At the ML-GGA-PBEsol level, HfZr₆In₅ [P2/m, No. 10] shows a bulk resistivity at room temperature of 68 uOhm cm.

At the ML-r²SCAN level, KBaMg₄ [P6/mmm, No. 191] shows a bulk resistivity at room temperature of 37 uOhm cm.